About these data: all values are estimated by a machine-learned model of the named method and are neither calculated nor measured. Some random noise has been added.

If you need the association energy (> 0 is attractive) for neutral defects for a pair made of Ga at the Si position and vanadium at the Si position in zinc blende Si<sub>0.5</sub>Ge<sub>0.5</sub> (F-43m, compositionally ordered alloy), ML-predicted HSE gives 1.3 eV.
The ML-predicted HSE number for the overall cluster binding energy (all species neutral, positive when more stable than the fully separated parts) of a complex of one vacancy and one B and one Sn on adjoining lattice sites in silicon (Si) is 1.84 eV.
We report the ML-predicted HSE binding energy (isolated defects minus complex) for neutral pair from neutral constituents for the Nb_Ge–Be_Si pair in zinc-blende SiGe (F-43m, an ordered alloy) as 1.63 eV.
Using ML-predicted HSE, we find that the binding energy (positive if they attract) (between neutral defects) for O on Ge's site next to interstitial Cl in diamond-cubic Ge (Fd-3m) is 2.8 eV.
For reference, the ML-predicted HSE binding energy (positive if bound) for neutral defects for a Na_Ge-Cr_i pair in zinc-blende SiGe (atomically ordered alloy) is 2.6 eV.
For Si containing a single S interstitial attached to the vacancy-dopant cluster Mg2V, the attachment energy (one extra neutral interstitial joining a neutral cluster, positive if bound) expected from ML-predicted HSE is 5.0 eV.
In ML-predicted HSE, the binding energy (positive if they attract) (between neutral defects) associated with Sb on Si's site next to Zn on Si's site in diamond cubic Si (Fd-3m) is 2.01 eV.
ML-predicted HSE predicts the binding energy of the added interstitial for W at an interstitial site trapped by a dopant-vacancy complex of composition NV in diamond cubic Si (Fd-3m) (remark: all defects neutral) to be 3.3 eV.
For the defect in diamond cubic Si (Fd-3m) made by adding the Ru interstitial to a monovacancy with three Mg substituted in its first shell, the incremental binding energy (separate cluster and interstitial minus the combined complex, all neutral) at the ML-predicted HSE level of theory is 2.06 eV.
Note that the ML-predicted HSE binding energy (positive if they attract) (between neutral defects) for Au on Si's site next to interstitial W in diamond cubic Si (Fd-3m) is 1.32 eV.
